Estimates from a network trained on simulations for real and hypothetical materials (not calculations)

## Ba2Ag5BiS6 (C2/m), bismuth on the barium site (Bi(Ba)), in the growth that favours it most
ML-r²SCAN+rVV10 with HSE06 band edges results
remark: further charges may be stable
formation energy with the Fermi level at midgap: 0.68 eV

## Y4Al4O11 (P1), cobalt substituting for aluminum (Co(Al))
an ML model of the study of a defect (r²SCAN, against HSE06's band edges) results
remark: further charges may be stable
defect formation energy E_f (EF at midgap, most favorable chemical potentials): 1.50 eV

## Sr3WO6 (tristrontium tungstate) (R-3), praseodymium substituting for strontium (Pr(Sr)), in the growth that favours it most
ML-r²SCAN with HSE06 band edges results
remark: further charges may be stable
formation energy with the Fermi level at midgap: -0.95 eV

## HfS2 (hafnium(IV) sulfide) (R-3m), hydrogen interstitial defect (H(i)), in the growth that favours it most
ML-r²SCAN+rVV10 with HSE06 band edges results
remark: further charges may be stable
formation energy with the Fermi level at midgap: 0.82 eV

## LaZnAsO (P4/nmm), carbon substituting for arsenic (C(As)), in the growth that favours it most
ML-r²SCAN with HSE06 band edges results
remark: further charges may be stable
formation energy with the Fermi level at midgap: 2.64 eV

## BaCa7I16 (Pa-3), interstitial C
an ML model of the study of a defect (r²SCAN, against HSE06's band edges, with one trapped carrier's self-interaction removed) results
remark: further charges may be stable
defect formation energy E_f (EF at midgap, most favorable chemical potentials): 4.74 eV

## BaZnTiSe4 (P4/nbm), gold interstitial defect (Au(i)), in the growth that favours it most
ML-r²SCAN+rVV10 with HSE06 band edges results
remark: further charges may be stable
formation energy with the Fermi level at midgap: 0.95 eV

## BiNbO4 (bismuth orthoniobate) (P2/c), tungsten substituting for niobium (W(Nb))
an ML model of the study of a defect (r²SCAN, against HSE06's band edges) results
remark: further charges may be stable
defect formation energy E_f (EF at midgap, most favorable chemical potentials): -0.97 eV